GeO(SeO$_3$) (Pnma, orthorhombic) | ML-hybrid DFT (HSE06) | predicted band gap 4.7 eV
Be$_4$CdS$_5$ (C2/m, monoclinic) | ML-hybrid DFT (HSE06) | predicted band gap 3.4 eV
C14H13N3O2 (P-1) | ML-hybrid DFT (HSE06) | predicted band gap 3.3 eV
LiC$_2$NH$_2$I$_2$ (P$\bar{1}$, triclinic) | ML-hybrid DFT (HSE06) | predicted band gap 3.7 eV
Ca6LaGd7O19 (Cc) | ML-hybrid DFT (HSE06) | predicted band gap 4.6 eV
C$_{13}$H$_{12}$ClNO$_2$ (P$\bar{1}$, triclinic) | ML-hybrid DFT (HSE06) | predicted band gap 3.6 eV
K$_2$Tm(GeO$_3$)$_2$·4H$_2$O (P2$_1$/c, monoclinic) | ML-hybrid DFT (HSE06) (remark: 4f levels left out) | predicted band gap 5.8 eV
Ba9SrMgNi8Sn21 (P4mm) | ML-hybrid DFT (HSE06) | predicted band gap 0.0 eV
C$_{18}$H$_{10}$F$_2$B$_2$O (I4/mmm, tetragonal) | ML-hybrid DFT (HSE06) | predicted band gap 2.9 eV
Rb2AlH5 (Pnma) | ML-hybrid DFT (HSE06) | predicted band gap 4.3 eV
Na$_2$TlVOF$_5$ (I4mm, tetragonal) | ML-hybrid DFT (HSE06) | predicted band gap 3.9 eV
SrLa$_2$SnO$_6$ (R$\bar{3}$, rhombohedral) | ML-hybrid DFT (HSE06) | predicted band gap 5.6 eV
Tl4Sb3P (P-43m) | ML-GW (G0W0@r2SCAN) | predicted band gap 0.1 eV
Na$_4$Sr$_5$Ag$_6$O$_{10}$ (P3, trigonal) | ML-DD-r2SCANH with spin-orbit coupling | predicted band gap 3.0 eV
KLi$_2$VO$_4$ (I$\bar{4}$2m, tetragonal) | ML-hybrid DFT (HSE06) | predicted band gap 5.6 eV
Ag$_2$BiCl$_5$ (C2/c, monoclinic) | ML-hybrid DFT (HSE06) | predicted band gap 3.2 eV
AgZnAlTe3 (Cm) | ML-HSE06 with spin-orbit coupling | predicted band gap 1.4 eV
zinc phosphide (P6$_3$/mmc, hexagonal) | ML-DD-RSH-CAM | predicted band gap 0.9 eV
Cr$_3$CoGeO$_8$ (P321, trigonal) | ML-hybrid DFT (HSE06) | predicted band gap 3.7 eV
K$_2$PoBr$_4$H$_2$ (I4/mmm, tetragonal) | ML-hybrid DFT (HSE06) | predicted band gap 3.1 eV
Mg2Mn3O8 (R-3m) | ML-hybrid DFT (HSE06) | predicted band gap 3.4 eV
CaGeWO$_6$ (Pna2$_1$, orthorhombic) | ML-hybrid DFT (HSE06) | predicted band gap 4.4 eV
ZrNb$_5$InSb (Pmm2, orthorhombic) | ML-hybrid DFT (HSE06) | predicted band gap 0.0 eV
Tl$_2$HgSiS$_4$ (P$\bar{4}$2m, tetragonal) | ML-hybrid DFT (HSE06) | predicted band gap 1.7 eV